Estimates for ideal, clean interfaces

Crystal; Method; Remark; Result
Na(110) (Im-3m)/InN(11-20) (P6₃mc) junction; ML-r2SCAN+rVV10; this method failed a lab check: work of separation; interface separation energy 1.21 J m-2
LaS(100) (Fm-3m)/Ti₂GaN(0001) (P6₃/mmc) junction; ML-r2SCAN+rVV10; -; interface separation energy 2.07 J m-2
ScGe₂(021) (Cmcm)/NaRhO₂(10-14) (R-3m) junction; ML-r2SCAN+rVV10; this method failed a lab check: work of separation; interface separation energy 1.7 J m-2
NbC(100) (Fm-3m)/ScAlN₂(010) (Pmc2₁) [wurtzite (10-10)] junction; ML-r2SCAN+rVV10; this method failed a lab check: work of separation; interface separation energy 1.84 J m-2
I4/mmm MoSi2(001) on Pm-3m CsHgF3(100); ML-r2SCAN+rVV10; this method failed a lab check: work of separation; interface separation energy 2.7 J m-2
Ta(110) on MgSiN2(100) (β-NaFeO2 structure); ML-r2SCAN+rVV10; this method failed its lab check; work of interfacial separation per unit area 2.73 J m-2
K₂MgH₄(001) (I4/mmm)/LaOF(100) (P4/nmm) junction; ML-r2SCAN+rVV10; -; interface separation energy 0.75 J m-2
CuZn(110) on V-terminated V₂AlC(0001); ML-r2SCAN+rVV10; this method has passed no lab check, and failed one on pairs that react; work of interfacial separation per unit area 4.09 J m-2
RbSmSe₂(0001) (R-3m)/AlSb(111)B (F-43m) junction; ML-r2SCAN+rVV10; -; interface separation energy 0.4 J m-2
Fd-3m YRh2(110) on P63/mmc AlTi4N3(0001); ML-r2SCAN+rVV10; -; interface separation energy 4.7 J m-2
P42/mnm TiO2(110) on P42/mnm MnO2(110); ML-r2SCAN+rVV10; -; interface separation energy 2.66 J m-2
ZnIn₂Se₄(100) (I-4)/Si₃Ge(110) (P-4m2) [diamond structure (100)] junction; ML-r2SCAN+rVV10; -; interface separation energy 1.18 J m-2